Estimated by a model fitted to DFT

When Fm-3m Fe3Al(100) on C2/c Ba2ZnO3(001) is calculated with ML-predicted r²SCAN+rVV10 (remark: this method failed a lab check: work of separation), the work of separation per unit area is 1.18 J/m².